Estimates for ideal, clean interfaces

Ta(110) on TiSi2(111) (C49 structure) | ML-predicted r²SCAN+rVV10 (remark: this method has passed no lab check, and failed one on pairs that react) | separation work: 3.9 J/m^2
film of AlSb(110) (F-43m) on ZrSe3(001) (P21/m) | ML-predicted r²SCAN+rVV10 | ideal work of separation (W_sep): 0.3 J/m^2
Pm-3m ThRh3(100) on I4/mcm Co2B(110) | ML-predicted r²SCAN+rVV10 | ideal work of separation (W_sep): 4.7 J/m^2
film of TiB(210) (Pnma) on Na2Te(111) (Fm-3m) | ML-predicted r²SCAN+rVV10 (remark: this method failed a lab check: work of separation) | ideal work of separation (W_sep): 0.6 J/m^2
Cmcm Pd3Te2(021) on P4/nmm LaCuOS(001) | ML-predicted r²SCAN+rVV10 (remark: this method failed a lab check: work of separation) | ideal work of separation (W_sep): 1.3 J/m^2
film of ZnSnP2(100) (I-42d) on Ga2Se3(010) (Cc) | ML-predicted r²SCAN+rVV10 | ideal work of separation (W_sep): 0.7 J/m^2
Mg(0001)/Al-terminated AlB2(0001) | ML-predicted r²SCAN+rVV10 (remark: this method has passed no lab check, and failed one on pairs that react) | separation work: 1.4 J/m^2
film of CrB(021) (Cmcm) on Be(10-11) (P63/mmc) | ML-predicted r²SCAN+rVV10 | ideal work of separation (W_sep): 5.3 J/m^2
F-43m BeSe(110) on R3m KNO3(11-20) | ML-predicted r²SCAN+rVV10 | ideal work of separation (W_sep): 0.5 J/m^2
Pm-3m Cu3Au(111) on Pm-3m HoMg(110) | ML-predicted r²SCAN+rVV10 | ideal work of separation (W_sep): 2.8 J/m^2
film of ZrB2(0001) (P6/mmm) on LaZn5(0001) (P6/mmm) | ML-predicted r²SCAN+rVV10 | ideal work of separation (W_sep): 4 J/m^2
C2/m CoGe(001) on Pm-3m LuPd(110) | ML-predicted r²SCAN+rVV10 | ideal work of separation (W_sep): 3.3 J/m^2
film of AuSn(10-10) (P63/mmc) on CdS(10-10) (P63mc) | ML-predicted r²SCAN+rVV10 (remark: this method failed a lab check: work of separation) | ideal work of separation (W_sep): 0.6 J/m^2
C2/m MgV2O6(001) on P42/mnm ZnF2(100) | ML-predicted r²SCAN+rVV10 | ideal work of separation (W_sep): 0.8 J/m^2
film of ZnAl2O4(100) (Fd-3m) on Cu3TaSe4(100) (P-43m) | ML-predicted r²SCAN+rVV10 | ideal work of separation (W_sep): 0.8 J/m^2
Fm-3m NaI(110) on Pm-3m SrTiO3(110) | ML-predicted r²SCAN+rVV10 | ideal work of separation (W_sep): 0.5 J/m^2
film of VP(10-10) (P63/mmc) on GaSb(100) (F-43m) | ML-predicted r²SCAN+rVV10 (remark: this method failed a lab check: work of separation) | ideal work of separation (W_sep): 1.6 J/m^2
film of PdCu3(111) (Pm-3m) on BaCO3(100) (Pnma) | ML-predicted r²SCAN+rVV10 (remark: this method failed a lab check: work of separation) | ideal work of separation (W_sep): 0.7 J/m^2
film of TiW(100) (Fd-3m) [bcc (100)] on Cr3C2(001) (Pnma) | ML-predicted r²SCAN+rVV10 | ideal work of separation (W_sep): 4.6 J/m^2
film of FeNi3(111) (Pm-3m) on Ni3Ge(100) (Pm-3m) | ML-predicted r²SCAN+rVV10 | ideal work of separation (W_sep): 4.8 J/m^2
film of Cu2WS4(001) (I-42m) on SrMoO4(001) (I41/a) | ML-predicted r²SCAN+rVV10 | ideal work of separation (W_sep): 0.4 J/m^2
film of ZnSe(110) (F-43m) on RuSb2(110) (Pnnm) | ML-predicted r²SCAN+rVV10 | ideal work of separation (W_sep): 0.5 J/m^2
film of Pt2Si3(10-10) (P63/mmc) on YP(100) (Fm-3m) | ML-predicted r²SCAN+rVV10 | ideal work of separation (W_sep): 1.4 J/m^2
Fm-3m ScAs(100) on P42/mnm FeGa3(001) | ML-predicted r²SCAN+rVV10 (remark: this method failed a lab check: work of separation) | ideal work of separation (W_sep): 1.1 J/m^2